Machine-learning estimates for possibly hypothetical materials

Calculations on the interface between CoSi2 and AlGaN2 (0001) with ML-r²SCAN with HSE06 band edges (remark: this method failed a lab check) yield a φ_Bn of 1.4 eV.
Calculations on PtAl2 on ZnO(10-10) with ML-r²SCAN with HSE06 band edges (remark: this method failed a lab check) yield a φ_Bn of -0.2 eV.
With ML-r²SCAN with HSE06 band edges, we obtain for the interface between HfPt3 and β-Ga2O3 (001) (remark: this method failed a lab check) a φ_Bn of 0.5 eV.
With ML-r²SCAN with HSE06 band edges, we obtain for the interface between AuGa and Si (110) (remark: this method failed a lab check) a φ_Bn of 0.7 eV.
Calculations on the interface between NbRh and 3C-SiC (100) with ML-r²SCAN with HSE06 band edges (remark: this method failed a lab check) yield a φ_Bn of 0.6 eV.
Calculations on the interface between TiFe and Si (100), with Al segregated at the interface with ML-r²SCAN with HSE06 band edges (remark: this method failed a lab check) yield a φ_Bn of 0.4 eV.
Calculations on the interface between HfSn and Ge (100) with ML-r²SCAN with HSE06 band edges (remark: this method failed a lab check) yield a φ_Bn of 0.5 eV.
Calculations on the interface between VIr3 and Si (111) with ML-r²SCAN with HSE06 band edges (remark: this method failed a lab check) yield a φ_Bn of 0.7 eV.
With ML-r²SCAN with HSE06 band edges, we obtain for the interface between TiNi2Ga and AlSb (001) (remark: this method failed a lab check) a φ_Bn of 0.9 eV.
Calculations on the interface between VPt and Cd2SeTe (110) with ML-r²SCAN with HSE06 band edges (remark: this method failed a lab check) yield a φ_Bn of -0.2 eV.
Calculations on the interface between Zr5Pb3 and GaAs (100) with ML-r²SCAN with HSE06 band edges (remark: this method failed a lab check) yield a φ_Bn of 0.5 eV.
Calculations on the interface between ScGa3 and CdTe (001) with ML-r²SCAN with HSE06 band edges (remark: this method failed a lab check) yield a φ_Bn of 0.2 eV.